BaCuNpS₃ in Cmcm, no. 63, (130) face, from the bulk band edges
functional: ML-HSE
ionization potential: 4.00 eV

HfV₂O₇ (hafnium pyrovanadate) in C2, no. 5, (22-1) face, from the bulk band edges
functional: ML-r²SCAN
ionization potential: 8.83 eV

BeAl₂GaTeAs₃ in P-4m2, no. 115, (001) face, from the bulk band edges
functional: ML-r²SCAN
ionization potential: 5.13 eV

LiBaP in P6₃/mmc, no. 194, (10-11) face, from the bulk band edges
functional: ML-r²SCAN
ionization potential: 2.36 eV

Ga₃SbO₇ in R3m, no. 160, (11-20) face, from the bulk band edges
functional: ML-HSE
ionization potential: 9.26 eV

NaNO₃ (sodium nitrate) in R3m, no. 160, (10-11) face, from the bulk band edges
functional: ML-r²SCAN
ionization potential: 6.67 eV

Gd4Ga2O9 in P21/c, (110) surface, from the bulk band edges
functional: ML-HSE
ionization potential: 6.71 eV

MgZn₃O₄ in Pmn2₁, no. 31, (010) face, from the bulk band edges
functional: ML-r²SCAN
ionization potential: 6.46 eV

BaZrO3 in P63mc, (21-30) surface, from the bulk band edges
functional: ML-r²SCAN
ionization potential: 5.58 eV

Cd₂Zr₇O₁₆ in R-3, no. 148, (01-12) face, from the bulk band edges
functional: ML-HSE
ionization potential: 7.43 eV

SrSnF₄ in I4/mcm, no. 140, (100) face, from the bulk band edges
functional: ML-r²SCAN
ionization potential: 6.14 eV

Zr₂Ni₂InSb in I-42d, no. 122, (110) face, from the bulk band edges
functional: ML-r²SCAN
ionization potential: 4.34 eV

Tl2Ir(SeO4)2·6H2O in P21/c, (100) surface, from the bulk band edges
functional: ML-r²SCAN
ionization potential: 5.23 eV

Mn₂GaSbO₆ in P2₁/c, no. 14, (101) face, from the bulk band edges
functional: ML-HSE
ionization potential: 6.50 eV

RaSrMgP₂ in Cmc2₁, no. 36, (131) face, from the bulk band edges
functional: ML-HSE
ionization potential: 3.49 eV

Hg(OH)F (mercury(II) hydroxide fluoride) in P2₁2₁2₁, no. 19, (101) face, from the bulk band edges
functional: ML-HSE
ionization potential: 7.72 eV

Be12Si2Ge4H4C in P21, (012) surface, from the bulk band edges
functional: ML-r²SCAN
ionization potential: 4.59 eV

Ca₃Ga₂As₂S₂ in R-3m, no. 166, (0001) face, from the bulk band edges
functional: ML-r2SCAN+rVV10
ionization potential: 4.57 eV

BaS₃ (barium trisulfide) in P-42₁m, no. 113, (001) face, from the bulk band edges
functional: ML-r²SCAN
ionization potential: 6.08 eV

AlGe₂P in R3m, no. 160, (11-20) face, from the bulk band edges
functional: ML-r²SCAN
ionization potential: 4.96 eV

Ba₂ScAg₅Te₆ in C2/m, no. 12, (10-1) face, from the bulk band edges
functional: ML-HSE
ionization potential: 4.52 eV

Tm(SO₃)Br in Pnma, no. 62, (001) face, from the bulk band edges
functional: ML-r²SCAN
remark: 4f levels left out
ionization potential: 7.80 eV

CoSbS in P213, (210) surface, from the bulk band edges
functional: ML-r²SCAN
ionization potential: 5.17 eV

LiSr4CeCd4P7 in R3m, (11-20) surface, from the bulk band edges
functional: ML-HSE
ionization potential: 3.85 eV

LaScSiO₅ in I-4m2, no. 119, (001) face, from the bulk band edges
functional: ML-r²SCAN
ionization potential: 5.62 eV

SrCd₂As₂ in P-3m1, no. 164, (10-10) face, from the bulk band edges
functional: ML-HSE
ionization potential: 3.48 eV

TmCoO3 in Pnma, (001) surface, from the bulk band edges
functional: ML-r2SCAN+U
remark: 4f levels left out
ionization potential: 5.93 eV

CaGe(AsO₄)₂ in C2/m, no. 12, (001) face, from the bulk band edges
functional: ML-r²SCAN
ionization potential: 5.49 eV

LiInS₂ (lithium thioindate) in R-3m, no. 166, (10-17) face, from the bulk band edges
functional: ML-r2SCAN+rVV10
ionization potential: 6.10 eV

Cs₃InAs₂ in Pbca, no. 61, (230) face, from the bulk band edges
functional: ML-HSE
ionization potential: 2.30 eV

CaO in P63mc, (10-10) surface, from the bulk band edges
functional: ML-HSE
ionization potential: 4.81 eV

K₂CaSnTe₄ in I-42m, no. 121, (112) face, from the bulk band edges
functional: ML-r2SCAN+rVV10
ionization potential: 4.99 eV